These calculated values have been blurred a little, so none is exact.

Within the approximate LDA (Quantum ESPRESSO, on a learned potential's structure) approximation, the ΔE_seg per defect for a (10-11) grain boundary in Ru with Cl for its tight atom takes the value -1.97 eV.
Here the transition level (+3/+6) above E_v for C on O's site next to a vacancy of O in HfZrO4 (Pc, an ordered alloy) (remark: the host may rearrange around C_O–v_O(+6); C_O–v_O(+6) may not be converged) is given by approximate r²SCAN as about 1.33 eV.
Applied to the V_O–Na_Sr center in tetragonal SrTiO3 (remark: sensitive to the host's soft mode; the perfect host can distort, which the reference lacks), approximate HSE gives the E_bind (positive = bound) for neutral defects as 3.0 eV.
This section concerns Mo-vacancy-assisted migration of Mo-site W in Mo, whose highest transition-state energy among solute hops in approximate r²SCAN is 2.1 eV.
Method: approximate HSE; property: ΔE_m for migration in the (0 0 1) plane; structure: Hf hopping between interstitial positions in BeO (P6_3mc, no. 186, wurtzite, q=+2); value: about 1.98 eV.
Approximate r²SCAN partitioning energy (bulk Si0.5Ge0.5 minus bulk Si) for a substitutional Te impurity (Ge or Si site) at the Si0.5Ge0.5-on-Si(110) interface (1.19 × 10¹⁴ atoms per square centimeter) (remark: the alloy is an ordered stand-in): -0.05 eV.
Here the E_bind (positive = bound) for V_Si^0 + Li_i^+1 ⇌ (V_Si–Li_i)^+1 for the Li_i–V_Si center in quartz (SiO2) (P3_221, no. 154) (remark: the host may rearrange around v_Si–Li_i(+1)) is given by approximate r²SCAN as about 0.3 eV.
Approximate r²SCAN predicts the dopant–vacancy binding energy (positive for a bound pair) for Ag-vacancy-assisted migration of Ag-site Au in Ag to be about 0.0 eV.
Entry for the In0.125Al0.4375Ga0.4375N/InxAl1−xN (x = 0.1875) heterojunction, strained to GaN (0001) (remark: this method failed a lab check: barrier for holes): approximate HSE06 + spin-orbit coupling valence band lineup (In0.125Al0.4375Ga0.4375N measured from In0.1875Al0.8125N) = 0.18 eV.
